Within ML-r²SCAN, a (221) slab of RaRuO$_3$ (space group Pm$\bar{3}$m, No. 221) is found to have a surface energy of 1.1 J/m².

ScB$_2$(10$\bar{1}$1)/rhombohedral Al$_2$O$_3$(11$\bar{2}$3), fit 2 was studied in ML-r²SCAN+rVV10 (remark: this method failed a lab check), where its work of separation equals 2.0 J/m².